Learned estimates of DFT results.

Q: What does ML-r²SCAN give for Zr3Nb2Pb2C3 (C2)?
A: The modulus of rigidity is 76 GPa.

Q: What does ML-r²SCAN give for Zr24Nb4Zn5Ga15 (Immm)?
A: The modulus of rigidity is 61 GPa.

Q: What does ML-r2SCAN+rVV10 give for BaZnBiSb (I4/mmm)?
A: The modulus of rigidity is 23.9 GPa.

Task: estimate the ML-r2SCAN+U result for LaCuNb2O7 (P4/mmm).
Answer: modulus of rigidity 45.1 GPa

Task: estimate the ML-r²SCAN result for As2Ru6CN (P-6m2).
Answer: modulus of rigidity 124 GPa

Task: estimate the ML-r²SCAN result for V4Ir2C (Fd-3m).
Answer: modulus of rigidity 130 GPa

Task: estimate the ML-PBEsol result for LaIn2Ga (Pmma).
Answer: modulus of rigidity 31.6 GPa

Q: What does ML-r²SCAN give for TbNiSi3 (Cmmm)?
A: The modulus of rigidity is 94 GPa.

Task: estimate the ML-r²SCAN result for Li5Tb4Si4O16F (I-4).
Answer: modulus of rigidity 63 GPa

Q: What does ML-r²SCAN give for SrNiRhAl5 (Imm2)?
A: The modulus of rigidity is 50 GPa.

Q: What does ML-r2SCAN+rVV10 give for ordered Ba0.5Sr0.5Sb2 (Pm)?
A: The modulus of rigidity is 19.9 GPa.

Q: What does ML-r²SCAN give for RbPaN2 (Fd-3m)?
A: The modulus of rigidity is 52 GPa.

Q: What does ML-r²SCAN give for LaCoPdPt (Pmmm)?
A: The modulus of rigidity is 43.7 GPa.

Q: What does ML-r²SCAN give for Fe2CoSi3 (Cmmm)?
A: The modulus of rigidity is 99 GPa.

Task: estimate the ML-r²SCAN result for KNaTiAl2O6 (C222).
Answer: modulus of rigidity 35.9 GPa

Q: What does ML-r2SCAN+rVV10 give for CaMg2SbAs (P42/nmc)?
A: The modulus of rigidity is 30.3 GPa.